Estimates for ideal, clean interfaces

Pn-3m SiC2N4(100) on P63/mmc BaNiO3(11-20)
functional: ML-estimated r2SCAN+rVV10
work of separation W_sep: 0.68 J m⁻²

ZnF2(110) with a Pt(001) overlayer
functional: ML-estimated r2SCAN+rVV10
remark: this method failed a lab check: a work of adhesion's change between two substrates
work of separation W_sep: 0.63 J m⁻²

film of hexagonal Tm(10-10) on Chevrel-phase Mo3Te4(10-11)
functional: ML-estimated r2SCAN+rVV10
work of separation W_sep: 2.42 J m⁻²

Fd-3m YPt2(110) on Fm-3m Li3Sb(110)
functional: ML-estimated r2SCAN+rVV10
remark: this method failed a lab check: work of separation
work of separation W_sep: 2.01 J m⁻²

film of tetragonal V5Si3(110) on orthorhombic RuB2(110)
functional: ML-estimated r2SCAN+rVV10
work of separation W_sep: 4.88 J m⁻²

film of orthorhombic PtGe(001) on α2-Ti3Al(10-10)
functional: ML-estimated r2SCAN+rVV10
work of separation W_sep: 3.43 J m⁻²

film of MoSi2-type TaNi2(001) on TiSi2(010) [Fddd]
functional: ML-estimated r2SCAN+rVV10
work of separation W_sep: 4.2 J m⁻²

Zr-ended SrZrO3(010) with a Rh(111) overlayer
functional: ML-estimated r2SCAN+rVV10
remark: this method failed a lab check: a work of adhesion's change between two substrates
work of separation W_sep: 1.64 J m⁻²

film of tetragonal NbAs(001) on tetragonal SrGa4(103)
functional: ML-estimated r2SCAN+rVV10
work of separation W_sep: 2.54 J m⁻²

film of cubic YIr2(111) on fcc Co(100)
functional: ML-estimated r2SCAN+rVV10
work of separation W_sep: 3.46 J m⁻²

film of tetragonal ZrSiS(001) on cubic Ar(110)
functional: ML-estimated r2SCAN+rVV10
remark: this method failed a lab check: work of separation
work of separation W_sep: 0.16 J m⁻²

BeO(11−20) with a Pb(001) overlayer
functional: ML-estimated r2SCAN+rVV10
remark: this method failed a lab check: a work of adhesion's change between two substrates
work of separation W_sep: 0.35 J m⁻²